Output of a DFT surrogate for known or invented materials (not simulated directly)

* monolayer ZrNCl on Ir(111): ML-r²SCAN+rVV10 work per unit area to rigidly separate the interface 0.38 J/m²
* monolayer MoSi2N4 on NbS2: ML-r²SCAN+rVV10 work per unit area to rigidly separate the interface 0.32 J/m²
* monolayer MoSSe (S side down) on Rh(100): ML-r²SCAN+rVV10 work per unit area to rigidly separate the interface 1.87 J/m²
* TiN(100)/PtSe2 monolayer: ML-r²SCAN+rVV10 work per unit area to rigidly separate the interface 1.02 J/m²
* Al(100)/TiS3 monolayer: ML-r²SCAN+rVV10 work per unit area to rigidly separate the interface 2.41 J/m²
* VN(100)/GaS monolayer: ML-r²SCAN+rVV10 work per unit area to rigidly separate the interface 0.49 J/m²
* Rh(111)/ZrSe2 monolayer: ML-r²SCAN+rVV10 work per unit area to rigidly separate the interface 1.57 J/m²
* Nb2CS2/SnSe monolayer: ML-r²SCAN+rVV10 work per unit area to rigidly separate the interface 0.43 J/m²
* NiSi2(111)/InSe monolayer: ML-r²SCAN+rVV10 work per unit area to rigidly separate the interface 0.30 J/m²
* PdTe2/MoTe2 monolayer: ML-r²SCAN+rVV10 work per unit area to rigidly separate the interface 0.31 J/m²
* monolayer SnS2 on Ga(010): ML-r²SCAN+rVV10 work per unit area to rigidly separate the interface 5.67 J/m²
* monolayer α-In2Se3 (tetrahedral In down) on TiC(100): ML-r²SCAN+rVV10 work per unit area to rigidly separate the interface 0.34 J/m²
* Ti3C2Cl2/BiOI monolayer: ML-r²SCAN+rVV10 work per unit area to rigidly separate the interface 0.22 J/m²
* monolayer ZrS2 on Ir(100): ML-r²SCAN+rVV10 work per unit area to rigidly separate the interface 2.34 J/m²
* HfSiS/PbI2 monolayer: ML-r²SCAN+rVV10 work per unit area to rigidly separate the interface 0.23 J/m²
* AuIn2(111)/ZrNCl monolayer: ML-r²SCAN+rVV10 work per unit area to rigidly separate the interface 0.29 J/m²
* Td-MoTe2/MoSe2 monolayer: ML-r²SCAN+rVV10 work per unit area to rigidly separate the interface 0.27 J/m²
* monolayer WSe2 on ZrSiS: ML-r²SCAN+rVV10 work per unit area to rigidly separate the interface 0.31 J/m²
* Co(0001)/SnSe2 monolayer: ML-r²SCAN+rVV10 work per unit area to rigidly separate the interface 3.30 J/m²
* ZrSiSe/BiOCl monolayer: ML-r²SCAN+rVV10 work per unit area to rigidly separate the interface 0.22 J/m²
* monolayer BiOBr on AuIn2(111): ML-r²SCAN+rVV10 work per unit area to rigidly separate the interface 0.28 J/m²
* Bi(0001)/GaSe monolayer: ML-r²SCAN+rVV10 work per unit area to rigidly separate the interface 0.23 J/m²
* monolayer WSi2N4 on Td-WTe2: ML-r²SCAN+rVV10 work per unit area to rigidly separate the interface 0.27 J/m²
* As(0001)/MoS2 monolayer: ML-r²SCAN+rVV10 work per unit area to rigidly separate the interface 0.28 J/m²
* Al(111)/SnS2 monolayer: ML-r²SCAN+rVV10 work per unit area to rigidly separate the interface 6.66 J/m²
* Mo(110)/SnS monolayer: ML-r²SCAN+rVV10 work per unit area to rigidly separate the interface 3.93 J/m²
* Os(0001)/Sb2Te3 monolayer: ML-r²SCAN+rVV10 work per unit area to rigidly separate the interface 2.02 J/m²
* monolayer PdS2 on MoSi2(110): ML-r²SCAN+rVV10 work per unit area to rigidly separate the interface 1.56 J/m²
* monolayer BiOI on CoSi2(110): ML-r²SCAN+rVV10 work per unit area to rigidly separate the interface 0.32 J/m²
* Cu(110)/HfSe2 monolayer: ML-r²SCAN+rVV10 work per unit area to rigidly separate the interface 1.00 J/m²
* monolayer ZrNCl on PdBi2: ML-r²SCAN+rVV10 work per unit area to rigidly separate the interface 0.29 J/m²
* monolayer MoSi2N4 on AuIn2(111): ML-r²SCAN+rVV10 work per unit area to rigidly separate the interface 0.29 J/m²